crystal & functional & remark & ideal work of separation (W$_{sep}$) [J m-2] \\
\hline
Cr (110)/Bi$_{2}$O$_{3}$ ($\bar{1}$01) interface & ML-r²SCAN+rVV10 & this method failed a lab check & 2.2 \\
Ni (001)/Mo-ended SrMoO$_{3}$ (001) interface & ML-r²SCAN+rVV10 & this method failed a lab check & 2.6 \\